Estimates, from a fitted model

# ML-estimated band gap energy [eV]; ML-estimated volume per atom [Å³]; ML-estimated Young's modulus [GPa]; ML-estimated thermal conductivity [W/(cm K)]
CdAg2SnS4, 1.82, 24.2, 41.3, 0.010
Cu₃Co₆Cs₂TeS₁₅, 0.84, 19.86, 68, 0.017
Zn₀.₆Cu₀.₄O, 2.14, 11.25, 116, 0.055
CsH₂I₃O₉, 4.11, 15.49, 33.4, 0.0078
Mo₀.₆₉W₀.₃₁Se₁.₄₁O₀.₅₉, 1.44, 18.17, 95, 0.13
NiLa₂SrO₅, 2.48, 14.38, 154, 0.024
Cu₂SrGeO₄, 2.26, 13.28, 91, 0.020
Rh₀.₀₄Pd₀.₉₆S, 0.86, 17.02, 86, 0.066
VTe₂O₆, 2.22, 14.05, 74, 0.018
NaAgBi₀.₀₅In₁.₉₅GeS₆, 2.59, 24.2, 37.0, 0.0078
Cd₀.₇Zn₀.₃Te, 1.70, 31.7, 44.3, 0.026
HgEr₂Se₄, 1.30, 27.1, 56, 0.012
Eu₂OBr₀.₂I₁.₈, 2.03, 30.1, 42.0, 0.010
PbGa₇CeS₁₃, 2.48, 22.6, 57, 0.010
Lu₀.₉₈Ca₀.₀₂N, 1.74, 13.47, 336, 0.10
Ga₂SrSiSe₆, 2.79, 25.3, 54, 0.0068
SnSi₀.₂Ge₂.₈Te₄, 0.56, 28.6, 42.7, 0.010
CuSbPbS₂.₀₄Se₀.₉₆, 1.08, 23.8, 45.3, 0.0054
La₂CaO₄, 5.19, 15.76, 135, 0.024
Na₆Rb₅B₁₁O₂₂ (C2), 5.62, 13.13, 48.0, 0.016
CrGeO4, 1.75, 9.53, 290, 0.077
LiIn₀.₉₂Sc₀.₀₈I₄O₁₂, 4.22, 14.89, 46.6, 0.012
Be₀.₁₁Zn₀.₈₉Se, 2.89, 22.0, 80, 0.051
Ba₂O₃, 3.51, 18.45, 77, 0.016
La₀.₀₃Sm₀.₉₇Zn₃Se₃, 1.46, 23.2, 72, 0.013
Sm₃BSe₃O₃, 2.00, 19.29, 83, 0.019
Co₂Ca₁₅Cl₂₀O₈, 3.69, 20.7, 53, 0.017
Hg₂Li₂Te₃O₁₂, 2.97, 12.28, 106, 0.023
Hg₉Ag₆SiS₂Se₁₂, 1.10, 25.1, 35.2, 0.0024
Co0.2Zn0.8N, 1.97, 11.39, 172, 0.15
Tl0.9Ga0.1SO3F, 5.31, 16.18, 24.1, 0.0078
Ga₁.₇In₀.₃S₃, 3.08, 22.1, 59, 0.016